Machine-learning estimates for possibly hypothetical materials:

We ran ML-DFT-r2SCAN on orthorhombic ordered MoSb<sub>0.5</sub>P<sub>0.5</sub> (space group Imm2, No. 44) and found that its L* (CIELAB colour) is 76.4.

When orthorhombic La<sub>2</sub>Pd<sub>2</sub>Mn (space group Immm, No. 71) is calculated with ML-r2SCAN+rVV10, the L* (CIELAB colour) is 76.6.

We ran ML-DFT-r2SCAN on monoclinic YMgAu<sub>4</sub> (space group C2/m, No. 12) and found that its L* (CIELAB colour) is 79.8.

We ran ML-DFT-r2SCAN on trigonal Sc<sub>4</sub>V<sub>4</sub>Si<sub>7</sub>SnC<sub>2</sub> (space group P3, No. 143) and found that its L* (CIELAB colour) is 75.8.

We ran ML-DFT-r2SCAN on Nb3PtN (space group I4/mcm) and found that its L* (CIELAB colour) is 79.4.

We ran ML-DFT-r2SCAN on Sc3Al2C (space group Cmmm) and found that its L* (CIELAB colour) is 77.8.

We ran ML-DFT-r2SCAN on cubic Re<sub>3</sub>Sb<sub>7</sub> (space group Im-3m, No. 229) and found that its L* (CIELAB colour) is 76.0.

We ran ML-DFT-r2SCAN on Ba2MgSe3Ge4 (space group P-4m2) and found that its L* (CIELAB colour) is 65.8.

When tetragonal Y<sub>2</sub>NiGa<sub>8</sub> (space group P4/mmm, No. 123) is calculated with ML-DFT-r2SCAN, the L* (CIELAB colour) is 84.9.

We ran ML-DFT-r2SCAN on monoclinic ZrNb<sub>4</sub>Al<sub>2</sub>VAs<sub>3</sub> (space group C2/m, No. 12) and found that its L* (CIELAB colour) is 76.9.

We ran ML-DFT-r2SCAN on trigonal TiLaMg<sub>2</sub>Ga<sub>2</sub> (space group P-3m1, No. 164) and found that its L* (CIELAB colour) is 76.8.

When trigonal MgAu<sub>2</sub>AlSb (space group P3m1, No. 156) is calculated with ML-DFT-r2SCAN, the L* (CIELAB colour) is 77.9.

When orthorhombic PdIn<sub>2</sub>O<sub>4</sub> (space group Immm, No. 71) is calculated with ML-r2SCAN+rVV10, the L* (CIELAB colour) is 48.4.

When Ti2NbGeC (space group Cmcm) is calculated with ML-DFT-r2SCAN, the L* (CIELAB colour) is 75.3.

We ran ML-DFT-r2SCAN on tetragonal ZrAs<sub>2</sub> (space group I4/mcm, No. 140) and found that its L* (CIELAB colour) is 75.4.

When orthorhombic Y<sub>2</sub>Zr<sub>2</sub>AlH (space group Pmma, No. 51) is calculated with ML-DFT-r2SCAN, the L* (CIELAB colour) is 78.4.

When Al4V5Co5W6 (space group P63/mmc) is calculated with ML-DFT-r2SCAN, the L* (CIELAB colour) is 81.2.

When rhombohedral SrMn<sub>2</sub>PN<sub>2</sub> (space group R3m, No. 160) is calculated with ML-DFT-r2SCAN, the L* (CIELAB colour) is 68.5.

We ran ML-DFT-r2SCAN on tetragonal La<sub>2</sub>Rh<sub>3</sub>PdBi<sub>4</sub> (space group P-4m2, No. 115) and found that its L* (CIELAB colour) is 72.2.

We ran ML-DFT-r2SCAN on Y4RhCd (space group F-43m) and found that its L* (CIELAB colour) is 79.2.

When orthorhombic Pd<sub>4</sub>Ag<sub>5</sub> (space group Immm, No. 71) is calculated with ML-DFT-r2SCAN, the L* (CIELAB colour) is 79.9.

We ran ML-DFT-r2SCAN on orthorhombic Ca<sub>2</sub>MgIn<sub>3</sub> (space group Fmmm, No. 69) and found that its L* (CIELAB colour) is 83.7.

When tetragonal HfSc<sub>3</sub>Co<sub>3</sub>RhN<sub>4</sub> (space group P4/mbm, No. 127) is calculated with ML-DFT-r2SCAN, the L* (CIELAB colour) is 71.4.

When La2Ga6As (space group I41/a) is calculated with ML-DFT-r2SCAN, the L* (CIELAB colour) is 81.9.

We ran ML-DFT-r2SCAN on hexagonal Sr<sub>2</sub>Al<sub>3</sub>N (space group P-6m2, No. 187) and found that its L* (CIELAB colour) is 70.1.

When monoclinic Nb<sub>14</sub>WIn (space group P2<sub>1</sub>/c, No. 14) is calculated with ML-DFT-r2SCAN, the L* (CIELAB colour) is 81.8.

We ran ML-DFT-r2SCAN on TiPt5RhPb2 (space group C2/m) and found that its L* (CIELAB colour) is 82.3.

When cubic CrCo<sub>3</sub>S<sub>4</sub> (space group P-43m, No. 215) is calculated with ML-DFT-r2SCAN, the L* (CIELAB colour) is 68.0.

When tetragonal SiLa<sub>2</sub>Mg<sub>2</sub> (space group P4/mbm, No. 127) is calculated with ML-DFT-r2SCAN, the L* (CIELAB colour) is 79.7.

When AuPtGe2 (space group P21/m) is calculated with ML-DFT-r2SCAN, the L* (CIELAB colour) is 81.5.

We ran ML-DFT-r2SCAN on rhombohedral Sr<sub>4</sub>Ga<sub>3</sub>Sn (space group R-3m, No. 166) and found that its L* (CIELAB colour) is 83.2.

We ran ML-DFT-r2SCAN on orthorhombic NiIrSn<sub>2</sub> (space group Pnnm, No. 58) and found that its L* (CIELAB colour) is 76.7.